Estimated by a model fitted to DFT

| Formula | Symmetry | System | Functional | Result |
|---|---|---|---|---|
| BN | F-43m | Be_B-V_B pair in the -4 charge state, zinc-blende | ML-estimated r2SCAN | kinetic barrier to long-range diffusion 2.87 eV |
| C | - | I in interstitial configuration with charge +1, diamond-cubic | surrogate r2SCAN | rate-limiting migration barrier 5.64 eV |
| rhombohedral YOF | - | Ca interstitial [+2] | ML-r2SCAN | hopping barrier for long-range diffusion 1.88 eV |
| Si | Fd-3m | Sb migration by the interstitial mechanism, diamond-cubic, charge -1 | ML-predicted r2SCAN | migration barrier 0.91 eV |
| In2O3 | - | C substituting O and migrating via a O vacancy carrying total charge 0, bixbyite | ML-predicted HSE06 | migration barrier 1.94 eV |
| AlN | P63mc | +3 state of Ta_int, wurtzite | ML-estimated r2SCAN | migration energy 1.81 eV |
| WS2 | P63/mmc | Si migration by the interstitial mechanism, bulk 2H, charge +2 | ML-r2SCAN | migration energy 1.27 eV |
| ZrO2 | - | vacancy-mediated N_O (V_O partner) carrying total charge -1, tetragonal | ML-estimated r2SCAN | migration barrier 2.32 eV |